Values estimated by a neural network for possibly hypothetical materials (not first-principles results).

Within ML-r2SCAN with hybrid band edges, 4H-SiC covered by amorphous Ba₀.₉Sc₀.₁O₁.₀₅ (remark: a learned potential made the glass; this method failed a lab check) is found to have a conduction band discontinuity (Ba₀.₉Sc₀.₁O₁.₀₅ relative to 4H-SiC) of -0.4 eV. ZnIrAu2 (P4/mmm) was studied in ML-r²SCAN, where its Drude plasma frequency equals 5.7 eV. Within ML-r2SCAN+U, C₁₅H₁₄O₂S (P1̄) is found to have a bulk modulus B of 11 GPa. ordered Cs₀.₅K₀.₅InSb₄ (P2) was studied in ML-r2SCAN and r2SCAN+rVV10, where its εs equals 13. Within ML-HSE06 + SOC, In0.5Ga0.5As/In0.4375Ga0.5625As on InP(001) (remark: this method failed a lab check) is found to have a conduction-band offset (In₀.₄₃₇₅Ga₀.₅₆₂₅As minus In₀.₅Ga₀.₅As) of 0.0 eV. ZnSb₂ (I4₁22) was studied in ML-r2SCAN+rVV10, where its bulk modulus B equals 42 GPa. Within ML-r2SCAN+rVV10 with HSE06 band edges, hexagonal Ta₃AlC₂(0001) on a rhombohedral AlF₃(011̄2) substrate (remark: this method failed a lab check) is found to have a ΦBn of 3.0 eV. Within ML-r2SCAN+rVV10 with HSE06 band edges, hexagonal MoS₂(0001) covered by orthorhombic InI(111) is found to have a valence-band offset (InI minus MoS₂) of 0.9 eV. Within ML-r2SCAN+rVV10, the (111) surface of Nd2Se3 (Fddd) (remark: 4f levels left out) is found to have an E_vac − E_VBM of 5.5 eV. P₂₂H₈F₁₄N₂O₄ (P1̄) was studied in ML-r2SCAN+rVV10, where its electron effective mass equals 4 m₀. Within ML-r²SCAN, Co₁₃Cu₃Ni₂₁Ir₃ (P6₃/mmc) is found to have a G of 92 GPa. Pt₅Se₃S₂O₂₅ (P6₃mc) was studied in ML-r2SCAN+U, where its ε_inf equals 4.5. Within ML-r²SCAN, Na₄LiMgScSnBr₁₂ (P1̄) is found to have an electron effective mass of 6 m₀. Within ML-r²SCAN, amorphous Si₀.₃₉Sr₀.₃₉Ta₀.₂₂O₁.₀₈₆N₀.₄₂₂ (remark: a learned potential made the glass) is found to have an estimated band gap Eg including band-tail states of 3.0 eV. Within ML-r2SCAN+rVV10, Cu(001) on Ti5Si3(10−10) (Mn5Si3 structure) (remark: this method failed a lab check) is found to have a reversible work per unit area to separate the interface into two free surfaces of 3.5 J m-2. Within ML-r²SCAN, amorphous 60.1SiO₂-21.7Al₂O₃-18.2Sc₂O₃ (mol%) (remark: a learned potential made the glass) is found to have a formation energy of -3.2 eV per atom. the interface of InₓAl₁₋ₓAs (x = 0.5) with AlAs₀.₃₁₂₅P₀.₁₈₇₅Sb₀.₅ on GaSb(001) was studied in ML-HSE06 + SOC (remark: this method failed a lab check), where its conduction-band offset (AlAs₀.₃₁₂₅P₀.₁₈₇₅Sb₀.₅ minus In₀.₅Al₀.₅As) equals 0.3 eV. Within ML-r²SCAN, amorphous HfO₂ with an Ir₃Zn metal gate (remark: a learned potential made the glass) is found to have an unrelaxed interfacial separation energy per unit area of 1.8 J m-2. Tl₃Li₂Br₅ (I4/mmm) was studied in ML-r2SCAN+rVV10, where its effective mass of holes equals 0.8 m₀. the interface of InₓGa₁₋ₓAs (x = 0.375) with HgₓZn₁₋ₓSe (x = 0.0625) on GaP(001) was studied in ML-HSE06 + SOC (remark: this method failed a lab check), where its conduction-band offset (Hg₀.₀₆₂₅Zn₀.₉₃₇₅Se minus In₀.₃₇₅Ga₀.₆₂₅As) equals 0.3 eV. Within ML-r²SCAN, iridium containing dissolved chromium at 600 kelvin is found to have an intergranular segregation free energy of -0.1 eV. Within ML-r²SCAN, yttrium titanium tantalate (Cm) is found to have an εs of 25. Within ML-r²SCAN, Ir₂PtZn₉ (P4/mmm) is found to have an enthalpy of formation of -0.3 eV per atom. Ca_Al in alumina (C2/m) was studied in ML-DD-RSH-CAM (remark: further charges may be stable), where its (0/1+) CTL above the VBM equals 1.1 eV. Within ML-r2SCAN+rVV10, O₁₆H₁₄IAs₅ (C2/m) is found to have an electron effective mass of 1.3 m₀. Ta₃C₂ (R3̄) was studied in ML-r²SCAN, where its estimated band gap equals 0.0 eV. strontium hydride fluoride (P4/nmm) was studied in ML-r²SCAN, where its electron effective mass equals 0.6 m₀. Pd2TaRu2 (Immm) was studied in ML-r²SCAN, where its G equals 99 GPa. Se_As in arsenic trioxide (P2₁/c) was studied in an ML model of the study of a defect (r2SCAN+rVV10, against HSE06's band edges) (remark: further charges may be stable), where its defect formation energy E_f (EF at midgap, most favorable chemical potentials) equals 1.7 eV. Within ML-r2SCAN+rVV10, Sb4Ta3BrO16 (P1) is found to have an estimated band gap of 2.3 eV. Within ML-HSE06, Cu₆IrS₄O₄ (Imm2) is found to have an estimated band gap of 0.0 eV. A (101) slab of iron palladium (P4/mmm) was studied in ML-r²SCAN, where its oxygen adsorption energy calculated with the r²SCAN functional equals -0.5 eV.